Predictions of a model fitted to DFT for possibly hypothetical materials (not simulated directly).

We ran ML-r2SCAN+rVV10 on BaMgPSbSr (No. 36) (remark: without LO-TO splitting) and found that its highest-frequency Γ mode without LO–TO splitting is 289 cm-1.